Values estimated by a neural network

| Compound | Symmetry | Case | Method | Remark | Result |
|---|---|---|---|---|---|
| Mn8CoNi3 | R32 | - | ML-DFT-r2SCAN | - | compression modulus 116 GPa |
| (010) Ca2NiAl2Si3O12 surface | P-1 | from the bulk band edges | ML-DFT-HSE06 | - | ionization potential 7.62 eV |
| Ca4TiSi4O14·5H2O | P1 | - | ML-r2SCAN+rVV10 | - | effective hole mass 10.0 m₀ |
| (201) Sr2I3F13 surface | P-1 | - | ML-DFT-r2SCAN | - | specific surface energy 0.21 J m⁻² |
| (010) MgAuZn surface | Pnma | - | ML-r2SCAN+rVV10 | - | E_vac − EF 4.20 eV |
| Y2MnGe2 | P4/mbm | - | ML-DFT-r2SCAN | - | free-carrier plasma frequency 2.10 eV |
| Na6MgZn2Si3O12 | I-42m | - | ML-r2SCAN+rVV10 | - | direction-averaged phonon thermal conductivity of the isotopically pure crystal at 300 K from the Boltzmann transport equation with r2SCAN 2.60 W m-1 K-1 |
| (11-23) Ta2Ti3Mn2Nb3S20 surface | R-3m | - | ML-r2SCAN+rVV10 | - | specific surface energy 0.45 J m⁻² |
| Rb2SnI2Br3 | P-1 | - | ML-r2SCAN+rVV10 | - | effective hole mass 1.94 m₀ |
| MnCuPo2 | P4/nmm | - | ML-DFT-r2SCAN | - | free-carrier plasma frequency 3.32 eV |
| MgInAlO4 | Cm | - | ML-DFT-r2SCAN | without LO-TO splitting | ω_max(Γ) 735 cm⁻¹ |
| Pd2Rh4Ga2C | I4/mmm | - | ML-DFT-r2SCAN | - | estimated VBM–CBM gap 0.00 eV |
| LiCu3AlSbO6 | P-6c2 | - | ML-DFT-r2SCAN | - | formation energy per atom -1.66 eV per atom |
| AgCoO2 (10-10)/GaP (110) | - | - | ML-r2SCAN+rVV10 | this method failed a lab check | W_sep 0.91 J m⁻² |
| AgGeO2 | Cmc21 | - | ML-r2SCAN+U | - | estimated VBM–CBM gap 0.63 eV |
| ordered Zr0.5Ti0.5Te2 | P1 | - | ML-DFT-r2SCAN | - | formation energy per atom -0.91 eV per atom |